Estimated by a model fitted to DFT

crystal  symmetry  system  method  remark  result
4H-SiC  P63mc  Ge on C's site next to Mg on Si's site  ML-estimated HSE06 hybrid DFT  -  association energy (isolated defects minus complex) for Ge_{C}^{•} + Mg_{Si}^{•} -> (Ge_{C}–Mg_{Si})^{••} 1.43 eV
m-HfO2  -  interstitial nitrogen paired with an indium-for-hafnium substitution  surrogate HSE06 hybrid DFT  shallow levels aren't counted  (+/2+) thermodynamic transition level above the valence band edge 1.36 eV